## 1L tin monoxide/nickel disilicide (110) interface
ML-r2SCAN+rVV10 results
unrelaxed work of adhesion: 0.9 J/m²

## 1L bismuth selenide/arsenic(0001) interface
ML-r2SCAN+rVV10 results
unrelaxed work of adhesion: 0.3 J/m²

## 1L phosphorene/iridium(111) interface
ML-r2SCAN+rVV10 results
unrelaxed work of adhesion: 3.4 J/m²

## 1L zirconium diselenide/zirconium silicon telluride interface
ML-r2SCAN+rVV10 results
unrelaxed work of adhesion: 0.3 J/m²

## 1L hafnium diselenide/yttrium(0001) interface
ML-r2SCAN+rVV10 results
unrelaxed work of adhesion: 2.1 J/m²

## 1L zirconium trisulfide/gold(100) interface
ML-r2SCAN+rVV10 results
unrelaxed work of adhesion: 0.6 J/m²

## 1L arsenene/dicalcium nitride interface
ML-r2SCAN+rVV10 results
unrelaxed work of adhesion: 1.7 J/m²

## 1L phosphorene/yttrium(0001) interface
ML-r2SCAN+rVV10 results
unrelaxed work of adhesion: 3.9 J/m²

## 1L platinum diselenide/zinc(0001) interface
ML-r2SCAN+rVV10 results
unrelaxed work of adhesion: 0.6 J/m²

## 1L germanium selenide/iron(110) interface
ML-r2SCAN+rVV10 results
unrelaxed work of adhesion: 3.3 J/m²

## 1L h-BN/yttrium(0001) interface
ML-r2SCAN+rVV10 results
unrelaxed work of adhesion: 1.1 J/m²

## monolayer WSSe (S side down) on Sb(01-12)
ML-r2SCAN+rVV10 results
unrelaxed work of adhesion: 0.3 J/m²

## 1L bismuth oxyiodide/arsenic(0001) interface
ML-r2SCAN+rVV10 results
unrelaxed work of adhesion: 0.2 J/m²

## 1L germanium selenide/iridium ditelluride interface
ML-r2SCAN+rVV10 results
unrelaxed work of adhesion: 0.4 J/m²

## 1L gallium(II) sulfide/rhodium(110) interface
ML-r2SCAN+rVV10 results
unrelaxed work of adhesion: 1.4 J/m²

## monolayer HfSe2 on ZrSiSe
ML-r2SCAN+rVV10 results
unrelaxed work of adhesion: 0.3 J/m²

## 1L platinum ditelluride/rhenium(0001) interface
ML-r2SCAN+rVV10 results
unrelaxed work of adhesion: 1.7 J/m²

## 1L gallium telluride/HfSiS interface
ML-r2SCAN+rVV10 results
unrelaxed work of adhesion: 0.3 J/m²

## monolayer GeS on NiSi2(110)
ML-r2SCAN+rVV10 results
unrelaxed work of adhesion: 0.6 J/m²

## monolayer BiOI on TaC(100)
ML-r2SCAN+rVV10 results
unrelaxed work of adhesion: 0.5 J/m²

## 1L molybdenum disulfide/Td-WTe2 interface
ML-r2SCAN+rVV10 results
unrelaxed work of adhesion: 0.3 J/m²

## monolayer SnSe2 on Bi(01-12)
ML-r2SCAN+rVV10 results
unrelaxed work of adhesion: 0.4 J/m²

## monolayer PtTe2 on NiAl(110)
ML-r2SCAN+rVV10 results
unrelaxed work of adhesion: 1.1 J/m²

## 1L gallium(II) sulfide/hafnium ditelluride interface
ML-r2SCAN+rVV10 results
unrelaxed work of adhesion: 0.2 J/m²

## 1L molybdenum disulfide/tungsten(110) interface
ML-r2SCAN+rVV10 results
unrelaxed work of adhesion: 1.9 J/m²

## 1L bismuth oxybromide/rhodium(111) interface
ML-r2SCAN+rVV10 results
unrelaxed work of adhesion: 0.6 J/m²

## monolayer MoSSe (Se side down) on Sb(0001)
ML-r2SCAN+rVV10 results
unrelaxed work of adhesion: 0.2 J/m²

## monolayer BiOBr on ZrN(100)
ML-r2SCAN+rVV10 results
unrelaxed work of adhesion: 0.9 J/m²

## 1L tin diselenide/tantalum(100) interface
ML-r2SCAN+rVV10 results
unrelaxed work of adhesion: 7.1 J/m²

## monolayer SnS2 on Fe(110)
ML-r2SCAN+rVV10 results
unrelaxed work of adhesion: 5.8 J/m²

## 1L α-In2Se3 (tetrahedral indium down)/aluminum(111) interface
ML-r2SCAN+rVV10 results
unrelaxed work of adhesion: 0.3 J/m²

## 1L tungsten disulfide/hafnium(0001) interface
ML-r2SCAN+rVV10 results
unrelaxed work of adhesion: 2.6 J/m²